Estimates, from a fitted model

For each compound: ML-estimated bulk modulus K [GPa]; ML-estimated Debye temperature θ_D [K]
Ba₂FeTeO₆, 146 427
CoTeP, 128 441
LaPbIO₂ (I4/mmm), 41.9 184
Mn₂CrIn₃O₈, 169 432
Ca3BAsO3, 63 433
LiHoO₂, 108 423
CaZnO2, 115 488
Fe₀.₉₅Mn₀.₀₄₅Mg₀.₀₀₄₉Co₀.₀₀₀₁CO₃, 118 509